Estimates for ideal, clean interfaces

Crystal; Functional; Remark; Ideal work of separation (W_sep) [J/m2]
P-3m1 Co2AlSi2(0001) on R-3m NaInS2(10-11); surrogate r2SCAN+rVV10; this method failed a lab check: work of separation; 0.63
CdTe(111)B with a BeO₂H₂(101) overlayer; surrogate r2SCAN+rVV10; -; 0.45
I4/mmm K2MgH4(001) on P4/nmm PbClF(001); surrogate r2SCAN+rVV10; -; 0.33
CsS(010) with a ThIr₅(112̄1) overlayer; surrogate r2SCAN+rVV10; this method failed a lab check: work of separation; 1.33